Machine-learning estimates, not calculations

1. zinc-blende CdTe, Mg_Cd-N_Te pair: surrogate HSE06 binding energy at E_F = the valence band's top 0.32 eV
2. monoclinic HfO2 (space group P21/c), substitutional In on the Hf sublattice next to Na at a Hf site: ML-HSE06 association energy for In_Hf(-1) + Na_Hf(+1) → In_Hf–Na_Hf(0) 0.7 eV
3. corundum (Al2O3), nearest-neighbour pair of the B-on-Al substitution and C on the Al sublattice: surrogate HSE06 complex binding energy with E_F at mid-gap 0.98 eV
4. wurtzite AlN, +3 state of interstitial Ta: estimated HSE06 migration barrier 1.82 eV
5. beta-Si3N4 (space group P63/m), As on N's site next to C on N's site: ML-estimated HSE06 pair binding energy at total charge +1 1.38 eV
6. bixbyite Y2O3, boron atom occupying an yttrium site paired with silicon replacing an oxygen atom: ML-predicted HSE06 (remark: shallow levels aren't counted) transition level for +6/+4 relative to the VBM 1.82 eV
7. wurtzite GaN (space group P63mc), one Li atom in place of a host Ga atom with the Se-on-N substitution as its nearest neighbour: surrogate HSE06 (remark: shallow levels aren't counted) E_C − ε(+1/0) 2.71 eV
8. ordered zinc-blende Si0.5Ge0.5, diffusion of interstitial vanadium, q = 0: ML-estimated r2SCAN migration barrier 1.39 eV
9. SiC (space group P63mc), Bi migration by the vacancy mechanism, 4H, on Si's site, paired with a vacancy of Si, charge -1: ML-HSE06 migration barrier 4.59 eV
10. β-Ga2O3 (space group C2/m), nearest-neighbour pair of the Cr interstitial and Fe substituting for Ga: ML-predicted HSE06 binding energy at E_F = the host's own trapped hole's level -0.32 eV
11. rock-salt MgO, Sc on Mg's site next to Zr on Mg's site: estimated HSE06 binding energy of the +3 complex -0.85 eV
12. zinc-blende GaAs, N_As-Sr_Ga complex: surrogate HSE06 binding energy (positive if they attract) (N_As(0) + Sr_Ga(0) → N_As–Sr_Ga(0)) 0.96 eV
13. Co (space group P63/mmc), Co-site As with an adjacent Co vacancy, hcp: ML-predicted r2SCAN rate-limiting migration barrier 0.79 eV
14. hexagonal La2O3, Mg on La's site next to N on O's site: surrogate HSE06 binding energy (positive if they attract) (Mg_La(+1) + N_O(+5) → Mg_La–N_O(+6)) 2.3 eV
15. bulk 2H-WSe2, nearest-neighbour configuration of Si at a site normally held by W and the Cl_Se substitutional defect: estimated HSE06 (remark: shallow levels aren't counted) 0/-1 ionization level above the VBM 0.25 eV
16. molybdenite (MoS2) (space group P63/mmc), As replacing a S atom paired with P replacing a S atom: estimated HSE06 (remark: shallow levels aren't counted) thermodynamic 0/-1 level above the valence band 0.25 eV
17. crystalline InGaZnO4, with Ga and Zn ordered in rows, Ca substituting for Ga beside an Al_In substitution: ML-predicted HSE06 (remark: shallow levels aren't counted) ε(0/-1) measured down from the conduction band edge 2.26 eV
18. wurtzite ZnO (space group P63mc), Zr on Zn's site next to interstitial vanadium (V, which isn't a vacancy): ML-estimated HSE06 binding energy (positive if they attract) (Fermi level at mid-gap) -1.61 eV
19. HfZrO4 (space group Pc), Mn on Zr's site next to Ti on Zr's site, an ordered alloy: surrogate HSE06 binding energy for Mn_Zr(0) + Ti_Zr(0) → Mn_Zr–Ti_Zr(0) 0.14 eV
20. cubic diamond (C), nearest-neighbor pair of oxygen in place of one carbon atom and nitrogen substituting for carbon: surrogate HSE06 binding energy for N_C(0) + O_C(0) → N_C–O_C(0) 3.74 eV
21. BN (space group F-43m), Ga_B-Mg_B pair: surrogate HSE06 binding energy (positive if they attract) (Fermi level at the valence band's top) 0.36 eV
22. HfSiO4 (space group I41/amd), Ga on Si's site next to Mo on Hf's site: ML-HSE06 (remark: shallow levels aren't counted) thermodynamic -2/-3 level above the valence band 6.75 eV
23. tetragonal rutile SnO2, nearest-neighbor pair of W on the Sn site and an O atom occupying a Sn site: surrogate HSE06 binding energy of the +3 complex 0.18 eV
24. ZrN, vacancy-assisted Cu on N sites (with V_N), rock-salt: ML-r2SCAN migration barrier 3.79 eV
25. bixbyite In2O3, substitutional Li on the In sublattice paired with an In_i interstitial: surrogate HSE06 energy gain upon Li_In(-2) + In_i(+3) → Li_In–In_i(+1) 4.48 eV
26. LaAlO3 (space group R-3c), hydrogen migration by the interstitial mechanism, rhombohedral, charge -1: surrogate r2SCAN activation energy for migration 1 eV
27. sinoite (Si2N2O), nearest-neighbour configuration of a single Ga atom replacing N and Mo on the Si sublattice: surrogate HSE06 binding energy (positive if they attract) (Ga_N(+1) + Mo_Si(+2) → Ga_N–Mo_Si(+3)) 0.12 eV
28. cubic CeO2, Si at a site normally held by O immediately neighbouring Ti substituting for Ce: ML-HSE06 binding energy (positive if they attract) (Si_O(+4) + Ti_Ce(0) → Si_O–Ti_Ce(+4)) 1.97 eV
29. zinc-blende GaSb, Mg on the Ga site next to a missing Ga atom: ML-HSE06 (remark: shallow levels aren't counted) ε(-2/-3) referenced to the valence band edge 0.53 eV
30. alpha-quartz GeO2 (space group P3121), In at a Ge site next to an extra, interstitial Na atom: ML-predicted HSE06 binding energy (positive if they attract) (In_Ge(-1) + Na_i(-1) → In_Ge–Na_i(-2)) 0.29 eV
31. zinc-blende ZnSe, Re_Zn-V_Se complex: ML-estimated HSE06 fixed-charge binding energy (q = 0) 0.95 eV
32. zinc-blende ZnS, nearest-neighbor pair of Ta replacing a Zn atom and Mg substituting for Zn: surrogate HSE06 (remark: shallow levels aren't counted) E(0/-1) − E_VBM 3.09 eV